Machine-learning estimates, not calculations

Calculations on the (Mn_Al + Sr_Al) complex in corundum (Al2O3) with estimated HSE06 yield an E_b for (Mn_Al–Sr_Al)³⁻ formed from Mn_Al²⁻ + Sr_Al¹⁻ (positive = bound) of -0.57 eV.

With ML-estimated r2SCAN, we obtain for Si interstitial migration in bixbyite In2O3 (q = +2) a migration barrier of 1.54 eV.

With ML-HSE06, we obtain for the (V_O + Mn_i) complex in alpha-quartz GeO2 (space group P3121, #152) (remark: shallow levels aren't counted) a trap level E_t − E_v (1+/0) of 4.36 eV.

With ML-predicted HSE06, we obtain for the (Be_In + Ni_In) complex in In1 P1 an E_b for (Be_In–Ni_In)⁰ formed from Be_In¹⁻ + Ni_In¹⁺ (positive = bound) of 0.32 eV.

Calculations on Pd interstitial migration in monoclinic HfO2 (q = 0) with estimated r2SCAN yield a migration barrier of 2.34 eV.

Calculations on Ti interstitial migration in tetragonal SnO (q = +3) with ML-estimated HSE06 yield a migration barrier of 1.03 eV.

Calculations on the (Be_B + Li_i) complex in zinc-blende BN with ML-predicted HSE06 yield an E_b for (Be_B–Li_i)⁰ formed from Be_B¹⁻ + Li_i¹⁺ (positive = bound) of 1.25 eV.

With ML-estimated HSE06, we obtain for F migration by the interstitial mechanism in ZnS (space group F-43m) (zinc-blende, charge -1) a migration barrier of 1.26 eV.

With ML-predicted HSE06, we obtain for the (Al_Zr + W_Hf) complex in ordered Hf0.5Zr0.5O2 (space group Pc, #7) (ordered alloy) an E_b for neutral pair from neutral constituents (positive = bound) of 2.8 eV.

With surrogate HSE06, we obtain for Mo on Zn's site next to Na on Zn's site in zinc-blende ZnSe (space group F-43m) an E_b for (Mo_Zn–Na_Zn)⁰ formed from Mo_Zn¹⁺ + Na_Zn¹⁻ (positive = bound) of 0.46 eV.

Calculations on N on O's site next to Ti on Hf's site in HfSiO4 (space group I41/amd) with ML-estimated HSE06 yield an E_b for neutral pair from neutral constituents (positive = bound) of 0.31 eV.

Calculations on the (Al_Ga + Hf_Ga) complex in Ga1 N1 with surrogate HSE06 yield an E_b for (Al_Ga–Hf_Ga)¹⁺ formed from Al_Ga⁰ + Hf_Ga¹⁺ (positive = bound) of 0.02 eV.